Estimates, from a fitted model

Columns: ML-estimated direct band gap [eV]; ML-estimated Debye temperature θ_D [K]; ML-estimated bulk modulus K [GPa]
MgSb2 is 1.2, 210, 34.5
Cs2AgPS4 is 3.4, 150, 17.1
SiAu4C4 (P63mc) is 1.6, 190, 74
Cs4Ge2MoW2S12 is 1.6, 170, 19.2
Ca2Yb2Se5 is 1.4, 230, 54
Mn4Au2Se2O5 is 1.5, 270, 87
Cd4In6TePbSe13 is 1.7, 170, 34.6
rubidium metatitanate (Rb2TiO3) is 5.0, 280, 47.4